ML-r²SCAN+rVV10 predicts that Fm-3m LiI(110) on R-3 La4Ti3O12(10-14) has a minimum interfacial distance of 1.80 angstrom.
ML-r²SCAN+rVV10 gives P63mc AlN(11-20) on F-43m GaAs(110) a minimum interfacial distance of 1.96 angstrom.
ML-r²SCAN+rVV10 predicts that orthorhombic K2Se3(010) on a cubic Cu3TaS4(100) substrate has a minimum interfacial distance of 2.31 angstrom.
ML-r²SCAN+rVV10 gives hexagonal Sm(0001) on a cubic TiPtGe(110) substrate a minimum interfacial distance of 2.83 angstrom.